Estimates, from a fitted model

For each compound: ML-estimated band gap energy [electron volts]; ML-estimated formation energy [eV/atom]; ML-estimated incompressibility [GPa]; ML-estimated coefficient of thermal conductivity [W m⁻¹ K⁻¹]; ML-estimated α_L [10⁻⁶/K]
Cd₀.₂Mn₀.₈Te is 1.8 -0.51 34.4 2.02 5.4
Cu2GeS2.7Se0.3 is 1.5 -0.37 78 1.35 10
FeSe0.3O0.7 is 1.2 -1.08 91 3.74 14
HC2.9Pt0.1S3Cl is 1.9 0.10 10.6 2.50 26
BeGeP₂ (space group I4̄2d, no. 122) is 1.8 -0.36 93 53 5.1
Cs₀.₉Cu₀.₁O₁.₈₇ is 2.0 -1.08 20.8 1.02 34
La0.99Nd0.01CoO3 (space group R-3c) is 0.47 -2.57 148 4.73 11
Sr₂ZnO₃ is 4.1 -2.65 99 2.46 13
SrSnSb₂ is 0.20 -0.56 39.6 2.08 15
Ag₀.₂Li₀.₈Cl is 5.2 -1.80 30.5 0.96 35
Na2CdGe1.5Si0.5Se6 is 2.4 -0.73 24.2 0.73 15
Cd₀.₁Cu₀.₉O (space group P6₃mc, no. 186) is 1.5 -0.81 137 3.60 7.0
K₂FeSi₃Se₈ is 2.1 -0.83 22.2 1.00 18
CuInS₀.₉Se₁.₁ is 1.2 -0.56 61 3.90 9
Te₀.₀₈PbSe₀.₉₂ is 0.19 -0.48 51 1.32 20
Sr₀.₀₉Pb₀.₉₁S is 0.8 -0.65 52 1.04 21